Surrogate-model predictions

surrogate HSE06 gives the H_i-Mn_i pair in monoclinic HfO2 a neutral complex dissociation energy of 2.13 eV.